tetragonal TaNbO5 (tantalum niobium oxide) (P4/n) was studied in ML-r2SCAN+U, where its static dielectric constant equals 23. Within ML-r2SCAN+U, rhombohedral uranyl molybdate (R-3) is found to have a static dielectric constant of 69. tetragonal RuO(NO3)2 (P4bm) was studied in ML-r2SCAN and r2SCAN+rVV10, where its static dielectric constant equals 5.8. Within ML-r²SCAN, orthorhombic GeSBrCl (Pna2_1) is found to have a static dielectric constant of 4.6. Within ML-r2SCAN, with HSE06's ε∞, triclinic Ca2IrNbO6 (calcium iridium niobium oxide) (P-1) is found to have a static dielectric constant of 22. trigonal Bi2TeCl2O (P3m1) was studied in ML-r2SCAN and r2SCAN+rVV10, where its static dielectric constant equals 32. Within ML-r²SCAN, LiCa3SbO6 (R-3c) is found to have a static dielectric constant of 15. CsTi3TlIn2O10 (P-1) was studied in ML-r²SCAN, where its static dielectric constant equals 13. monoclinic CaMn2Hf2O7 (calcium manganese hafnium oxide) (C2/c) was studied in ML-r2SCAN+U and HSE06, where its static dielectric constant equals 17. Within ML-r2SCAN+U, with HSE06's ε∞, monoclinic LiFeF4 (lithium iron fluoride) (P2_1/c) is found to have a static dielectric constant of 9. Sr4Co3O10 (P21/c) was studied in ML-HSE, where its static dielectric constant equals 19. Within ML-r²SCAN, orthorhombic AuAlSeS (I2_12_12_1) is found to have a static dielectric constant of 8. cubic rubidium arsenide (Fm-3m) was studied in ML-r2SCAN and r2SCAN+rVV10, where its static dielectric constant equals 19. Within ML-r2SCANh, monoclinic Sr10As2Se7 (C2/m) is found to have a static dielectric constant of 12. S5I2O18 (C2/c) was studied in ML-r2SCAN and r2SCAN+rVV10, where its static dielectric constant equals 9. Within ML-r²SCAN, trigonal PbSn3O8 (lead tin oxide) (P3_221) is found to have a static dielectric constant of 8. Sr3Be4Si4B4O21 (Pc) was studied in ML-r²SCAN, where its static dielectric constant equals 8. orthorhombic Rb3TlAs2WO10 (Pnma) was studied in ML-r²SCAN, where its static dielectric constant equals 12. Within ML-r2SCANh, monoclinic Lu2Al2ZnHgSe8 (Cm) is found to have a static dielectric constant of 12. KSCO (Pbcm) was studied in ML-r²SCAN, where its static dielectric constant equals 5.4. Within ML-r²SCAN, tetragonal Sr5Ag2O8 (strontium silver oxide) (I4/mmm) is found to have a static dielectric constant of 13. Within ML-r²SCAN, Al5As2PS3 (Pmm2) is found to have a static dielectric constant of 9. triclinic BaAl2(P2O7)2 (P-1) was studied in ML-r²SCAN, where its static dielectric constant equals 7. Within ML-r2SCAN+rVV10 and HSE06, K2CuCl4 (Pnma) is found to have a static dielectric constant of 5.8. orthorhombic SrAs2O6 (Pbam) was studied in ML-r²SCAN, where its static dielectric constant equals 11. cubic magnesium peroxide was studied in ML-r²SCAN, where its static dielectric constant equals 6.5. trigonal Na6U3Si2GeO18 (P321) was studied in ML-r²SCAN, where its static dielectric constant equals 11. TlAg7Ga8O16 (C2/m) was studied in ML-r²SCAN, where its static dielectric constant equals 14. tetragonal Cs3WF8 (cesium tungsten fluoride) (I-42m) was studied in ML-r2SCAN+U and HSE06, where its static dielectric constant equals 7. Within ML-r2SCAN and PBEsol+U, trigonal LiBiS2 (lithium bismuth sulfide) (P-3m1) is found to have a static dielectric constant of 82. monoclinic La24Cu7MnO48 (lanthanum copper manganese oxide) (C2/m) was studied in ML-r2SCAN+U, where its static dielectric constant equals 24. Within ML-r2SCAN and r2SCAN+rVV10, BaSrGa2Se5 (I-4) is found to have a static dielectric constant of 13.